Machine-learning estimates, not calculations

ML-predicted HSE06 predicts that substitutional Ga on the La sublattice next to interstitial Li in A-La2O3 (remark: shallow levels aren't counted) has a transition level for +1/-1 relative to the VBM of 4.21 eV. surrogate HSE06 gives a F atom at an interstitial site paired with a Ni_i interstitial in monoclinic ZrO2 (P21/c) (remark: shallow levels aren't counted) a transition level above valence band (+1/0) of 2.42 eV. ML-predicted HSE06 gives Sc on Si's site next to interstitial K in α-quartz SiO2 (P3221) (remark: shallow levels aren't counted) a (+1/0) level measured from the valence band maximum of 0.81 eV. ML-HSE06 gives vanadium at an interstitial site paired with Fe at an interstitial site in Si (remark: shallow levels aren't counted) a (1+/0) CTL above the VBM of 0.89 eV. surrogate HSE06 predicts that a single Fe interstitial and one Ta atom in place of a host Hf atom on neighbouring sites in HfZrO4 (Pc) (an ordered alloy) (remark: shallow levels aren't counted) has a location of ε(+2/+1) above the valence band edge of 3.35 eV. surrogate HSE06 gives In replacing a Ga atom paired with a vacancy on the Ga site in alpha-GaN (remark: shallow levels aren't counted) a -2/-3 level relative to the VBM of 2.25 eV. ML-estimated HSE06 predicts that a complex of barium in place of one hafnium atom and a Be_Hf substitution in monoclinic HfO2 (P21/c) (remark: shallow levels aren't counted) has a location of ε(0/-2) above the valence band edge of 1.44 eV. ML-HSE06 gives interstitial Cu next to interstitial Mn in corundum (Al2O3) (remark: shallow levels aren't counted) a thermodynamic charge transition level (+2/+1) from the valence band of 4.99 eV. ML-predicted HSE06 gives Mo on Ga's site next to interstitial H in β-Ga2O3 (remark: shallow levels aren't counted) a +2/+1 thermodynamic level (from VBM) of 2.72 eV. surrogate HSE06 gives a single Zn atom replacing Mg with the Zn-on-Mg substitution as its nearest neighbour in MgO (Fm-3m) (remark: shallow levels aren't counted) a transition level for 0/-1 relative to the VBM of 6.26 eV. ML-HSE06 gives P replacing an O atom beside In substituting for Zn in wurtzite ZnO (remark: shallow levels aren't counted) a location of ε(+1/0) above the valence band edge of 0.84 eV. ML-estimated HSE06 predicts that the first-neighbour pair formed by C substituting for O and an interstitial N atom in bixbyite In2O3 (remark: shallow levels aren't counted) has a (+3/+1) level measured from the valence band maximum of 2.57 eV. surrogate HSE06 gives Mg on Hf's site next to Si on Hf's site in hafnon, HfSiO4 (remark: shallow levels aren't counted) a transition level above valence band (-2/-3) of 5.79 eV. ML-estimated HSE06 gives Al replacing a Si atom paired with a Mn atom at an interstitial site in sinoite (Si2N2O) (remark: shallow levels aren't counted) a E(+1/0) − E_VBM of 2.84 eV. ML-predicted HSE06 gives a complex of substitutional F on the C sublattice and In on the Si site in 4H-SiC (remark: shallow levels aren't counted) a location of ε(+2/0) above the valence band edge of 1.54 eV. ML-predicted HSE06 predicts that Te on the O site next to a Cl_i interstitial in cuprite Cu2O (remark: shallow levels aren't counted) has an energy of the 0/-1 transition above the valence band top of 1.05 eV. surrogate HSE06 gives Si on Sc's site next to W on Sc's site in cubic Sc2O3 (Ia-3) (remark: shallow levels aren't counted) a +2/+1 level, VBM-referenced of 4.56 eV. estimated HSE06 gives Mn on Sn's site next to Nb on Sn's site in rutile SnO2 (remark: shallow levels aren't counted) a +3/+2 ionization level above the VBM of 0.06 eV. estimated HSE06 predicts that C occupying one O site paired with an empty Ge lattice site at nearest-neighbour distance in rutile GeO2 (remark: shallow levels aren't counted) has a ε(+4/+2) referenced to the valence band edge of 1.02 eV. surrogate HSE06 gives the 1NN complex of substitutional Sc on the Ti site with P occupying one O site in rutile TiO2 (remark: shallow levels aren't counted) a E(+6/+4) − E_VBM of 1.41 eV. ML-estimated HSE06 predicts that the Cd-on-Ga substitution directly beside Ag at a site normally held by Zn in InGaZnO4 (P2/m) (an ordered alloy) (remark: shallow levels aren't counted) has a ε(-1/-2) referenced to the valence band edge of 1.41 eV. ML-HSE06 predicts that Nb at a Mo site next to Ta at a Mo site in molybdenite (MoS2) (P63/mmc) (remark: shallow levels aren't counted) has a ε(-1/-2) referenced to the valence band edge of 0.36 eV. ML-estimated HSE06 predicts that the Cl-on-P substitution adjacent to the S_P substitutional defect in zinc-blende GaP (remark: shallow levels aren't counted) has a +3/+2 level, VBM-referenced of 1.02 eV. surrogate HSE06 predicts that an interstitial Cl atom and a single C interstitial side by side in diamond (C) (remark: shallow levels aren't counted) has a +1/0 ionization level above the VBM of 2.19 eV.